These notes report only estimates from a machine-learned model of what the named methods would give, not calculations or measurements. Some random noise has been added.

Estimated interfacial work of separation (both surfaces relaxed, impurity retained by the one that binds it more strongly) for Pt$_3$Sn (111) on MgF$_2$ (101) (rutile type) with 11.8 atoms/nm² of chlorine where the two meet (remark: not checked against measurements) (ML-r²SCAN): about 0.04 J m-2.
The interfacial work of separation (both surfaces relaxed, impurity retained by the one that binds it more strongly) obtained with ML-r²SCAN for the interface between Al (111) and TaB (111) (CrB type) containing boron at 0.92 monolayer coverage (remark: not checked against measurements) is 2.6 J m-2.
This section concerns CuAu (101) on SiC (10-10) (4H structure) with nitrogen at an areal density of 12.9 nm^-2 trapped beneath the film (remark: not checked against measurements), whose work of separation (relaxed, with the impurity staying on whichever surface gives the lower energy) in ML-r²SCAN is about 0.4 J m-2.
The ML-r²SCAN relaxed film-substrate work of separation for an overlayer of Ta (110) on ZrO$_2$ (001) (tetragonal zirconia structure) with sulfur at a coverage of 0.60 ML at the buried interface (remark: not checked against measurements) is 0.0 J m-2.
In the ML-r²SCAN description of a layer of Cu (001) on a substrate of Ti-terminated TiB$_2$ (0001) (aluminium diboride type) with a sheet density of 1.1e15 nitrogen atoms per cm² sandwiched between them (remark: not checked against measurements), the relaxed adhesion energy (work per area to split the interface, minimized over which surface keeps the impurity) is 2.5 J m-2.
Modelling Re (0001) bonded to Mo$_2$N (001) (anti-anatase type) with titanium at 1/3 monolayer coverage in between (remark: not checked against measurements) with ML-r²SCAN, one finds that the separation energy per unit area (after relaxation, impurity kept on the side that minimizes the energy) is about 2.82 J m-2.
When the Ag (111)/Ta-terminated TaN (0001) (tungsten carbide structure) interface after the addition of chlorine at an areal density of 9.6 nm^-2 (remark: not checked against measurements) is treated with ML-r²SCAN, the work of adhesion (energy per area to part the interface into relaxed surfaces, leaving the impurity where the energy is lower) is 0.18 J m-2.
